Surrogate-model predictions

Compound; Case; Functional; Remark; Location of ε(+6/+4) above the valence band edge [eV]
m-HfO2; P in place of one O atom beside an In_Hf substitution; ML-HSE06; shallow levels aren't counted; 1.26